Learned estimates of DFT results for materials that may not exist (not simulated directly)

formula	space group	theory	vibrational free energy (50 K) [meV/atom]
HfYGa	Fmmm, #69	ML-DFT (r2SCAN)	22.8
ZnPtTeO₆	P-31c, #163	ML-DFT (r2SCAN)	73.5
Mn4Si4Te3O9	P21/m	ML-r2SCAN+rVV10	70.4
Ce4C	Pm-3m	ML-DFT (r2SCAN)	21.2
BaPt4Au8	I4/mmm	ML-DFT (r2SCAN)	15.5
YMn₅Si₂AgS₁₁	Cmcm, #63	ML-r2SCAN+rVV10	40.4
Fe₂CoRu	Fm-3m, #225	ML-DFT (r2SCAN)	38.2
GaSi2	Pnma	ML-DFT (r2SCAN)	48.4
Zr₂CuBi₂Pt	Pmm2, #25	ML-DFT (r2SCAN)	21.2
Sr3Sn4As2P4	P21/m	ML-DFT (r2SCAN)	28.5
Cu₂Pt₂O₅Br₂	P-4, #81	ML-DFT (r2SCAN)	59.5
BaZnSe₂	Cmcm, #63	ML-DFT (r2SCAN)	20.4